Neural-network predictions (not calculations)

When orthorhombic La2CuTeO5 (space group Cmc2_1, orthorhombic) is calculated with ML-r²SCAN+rVV10 shifted to the HSE06 gap, the photon energy at which the direct absorption coefficient reaches 1 μm⁻¹ is 1.4 eV.
When orthorhombic CsCd2Cl5 (space group Cmcm, orthorhombic) is calculated with ML-r²SCAN+rVV10 shifted to the HSE06 gap, the photon energy at which the direct absorption coefficient reaches 1 μm⁻¹ is 4.7 eV.
When P2AlSe4Br (space group C2/m) is calculated with ML-r²SCAN shifted to the HSE06 gap + spin-orbit coupling, the photon energy at which the direct absorption coefficient reaches 1 μm⁻¹ is 2.0 eV.
We ran ML-r²SCAN+rVV10 shifted to the HSE06 gap on tetragonal GdYO2At2 (space group P4mm, tetragonal) and found that its photon energy at which the direct absorption coefficient reaches 1 μm⁻¹ is 3.6 eV.
We ran ML-r²SCAN+rVV10 shifted to the HSE06 gap on orthorhombic RbMn2S3 (space group Cmcm, orthorhombic) and found that its photon energy at which the direct absorption coefficient reaches 1 μm⁻¹ is 1.9 eV.
We ran ML-r²SCAN+rVV10 shifted to the HSE06 gap on tetragonal Sr8P5H (space group I-4, tetragonal) and found that its photon energy at which the direct absorption coefficient reaches 1 μm⁻¹ is 2.4 eV.
We ran ML-r²SCAN+U shifted to the HSE06 gap on NbTa3(PO4)6 (space group P1) and found that its photon energy at which the direct absorption coefficient reaches 1 μm⁻¹ is 1.4 eV.
We ran ML-r²SCAN shifted to the HSE06 gap on monoclinic InP3O9 (space group Cc, monoclinic) and found that its photon energy at which the direct absorption coefficient reaches 1 μm⁻¹ is 7.3 eV.
We ran ML-r²SCAN shifted to the HSE06 gap on orthorhombic MgCrNpS4 (space group Imma, orthorhombic) and found that its photon energy at which the direct absorption coefficient reaches 1 μm⁻¹ is 2.4 eV.
When orthorhombic C7H10Se2 (space group Fdd2, orthorhombic) is calculated with ML-r²SCAN+rVV10 shifted to the HSE06 gap, the photon energy at which the direct absorption coefficient reaches 1 μm⁻¹ is 4.3 eV.
We ran ML-r²SCAN+U shifted to the HSE06 gap on triclinic MgSrLaWO6 (space group P-1, triclinic) and found that its photon energy at which the direct absorption coefficient reaches 1 μm⁻¹ is 1.6 eV.
We ran ML-r²SCAN+rVV10 shifted to the HSE06 gap on orthorhombic Ag2SnSe3 (space group Cmc2_1, orthorhombic) and found that its photon energy at which the direct absorption coefficient reaches 1 μm⁻¹ is 0.7 eV.
When cubic Y4TaNb3O16 (space group F-43m, cubic) is calculated with ML-r²SCAN shifted to the HSE06 gap, the photon energy at which the direct absorption coefficient reaches 1 μm⁻¹ is 5.0 eV.
When hexagonal WN2 (space group P6_3/mmc, hexagonal) is calculated with ML-r²SCAN shifted to the HSE06 gap, the photon energy at which the direct absorption coefficient reaches 1 μm⁻¹ is 2.0 eV.
We ran ML-r²SCAN shifted to the HSE06 gap on Na2UTeO7 (space group P21/c) and found that its photon energy at which the direct absorption coefficient reaches 1 μm⁻¹ is 4.1 eV.
We ran ML-r²SCAN+rVV10 shifted to the HSE06 gap on triclinic Hf2H5Cd2N5O8S2 (space group P-1, triclinic) and found that its photon energy at which the direct absorption coefficient reaches 1 μm⁻¹ is 5.4 eV.
We ran ML-r²SCAN shifted to the HSE06 gap on tetragonal CeMnSbO (space group P4/nmm, tetragonal) and found that its photon energy at which the direct absorption coefficient reaches 1 μm⁻¹ is 1.5 eV.
We ran ML-r²SCAN shifted to the HSE06 gap on orthorhombic Ca2MgP2 (space group Cmc2_1, orthorhombic) and found that its photon energy at which the direct absorption coefficient reaches 1 μm⁻¹ is 2.5 eV.
When tetragonal KCaNbS4 (space group P4_2/mnm, tetragonal) is calculated with ML-r²SCAN+rVV10 shifted to the HSE06 gap, the photon energy at which the direct absorption coefficient reaches 1 μm⁻¹ is 3.0 eV.
When orthorhombic Sc2SSe2 (space group Ibam, orthorhombic) is calculated with ML-r²SCAN shifted to the HSE06 gap, the photon energy at which the direct absorption coefficient reaches 1 μm⁻¹ is 2.0 eV.
When rhombohedral La8GdBiTe9O42 (space group R3c, rhombohedral) is calculated with ML-r²SCAN shifted to the HSE06 gap, the photon energy at which the direct absorption coefficient reaches 1 μm⁻¹ is 4.5 eV.
When orthorhombic KRbNaPoAu (space group Imma, orthorhombic) is calculated with ML-r²SCAN+rVV10 shifted to the HSE06 gap, the photon energy at which the direct absorption coefficient reaches 1 μm⁻¹ is 2.0 eV.
When Cs2IrH7 (space group C2/c) is calculated with ML-r²SCAN+rVV10 shifted to the HSE06 gap, the photon energy at which the direct absorption coefficient reaches 1 μm⁻¹ is 5.1 eV.
When orthorhombic Rb2BeSe2 (space group Ibam, orthorhombic) is calculated with ML-r²SCAN+rVV10 shifted to the HSE06 gap, the photon energy at which the direct absorption coefficient reaches 1 μm⁻¹ is 3.9 eV.
When orthorhombic Ho3AtO7 (space group C222_1, orthorhombic) is calculated with ML-r²SCAN shifted to the HSE06 gap, the photon energy at which the direct absorption coefficient reaches 1 μm⁻¹ is 3.0 eV.
We ran ML-r²SCAN+rVV10 shifted to the HSE06 gap on tetragonal KIn3Se4 (space group I422, tetragonal) and found that its photon energy at which the direct absorption coefficient reaches 1 μm⁻¹ is 2.1 eV.
We ran ML-r²SCAN+rVV10 shifted to the HSE06 gap on monoclinic RbTl4Ag3Pb8I24 (space group P2_1, monoclinic) and found that its photon energy at which the direct absorption coefficient reaches 1 μm⁻¹ is 2.9 eV.
When BaZnAsF (space group P4/nmm) is calculated with ML-r²SCAN+rVV10 shifted to the HSE06 gap, the photon energy at which the direct absorption coefficient reaches 1 μm⁻¹ is 2.4 eV.
When monoclinic C10Na15N3O5 (space group P2_1, monoclinic) is calculated with ML-r²SCAN+rVV10 shifted to the HSE06 gap, the photon energy at which the direct absorption coefficient reaches 1 μm⁻¹ is 3.0 eV.
When monoclinic NaCaBiFeSi4O12 (space group C2, monoclinic) is calculated with ML-r²SCAN+U shifted to the HSE06 gap, the photon energy at which the direct absorption coefficient reaches 1 μm⁻¹ is 4.1 eV.
When orthorhombic Zn3O2F2 (space group Fddd, orthorhombic) is calculated with ML-r²SCAN+rVV10 shifted to the HSE06 gap, the photon energy at which the direct absorption coefficient reaches 1 μm⁻¹ is 4.1 eV.
When hexagonal BaGa3Al9O19 (space group P6_3/mmc, hexagonal) is calculated with ML-r²SCAN shifted to the HSE06 gap, the photon energy at which the direct absorption coefficient reaches 1 μm⁻¹ is 6.3 eV.